Task: estimate the ML-r2SCAN on a learned potential's paths result for B migration by the vacancy mechanism in YB4 (space group P4/mbm) (path: the easiest).
Answer: migration energy ΔE_m 0.86 eV

Task: estimate the ML-r2SCAN on a learned potential's paths result for Ag migration by the vacancy mechanism in Ag2HgSnS4 (space group Pc) (charge: 1, path: the easiest).
Answer: migration energy ΔE_m 0.52 eV

Task: estimate the ML-r2SCAN on a learned potential's paths result for hafnium vacancy diffusion in tetragonal Hf4AlBiC3 (space group P4/mmm, #123) (path: the easiest).
Answer: migration energy ΔE_m 3.04 eV

Q: What does ML-HSE06 on a learned potential's paths give for O migration by the vacancy mechanism in Bi2O3 (space group R-3c) (charge: -2, path: the easiest)?
A: The migration energy ΔE_m is 0.63 eV.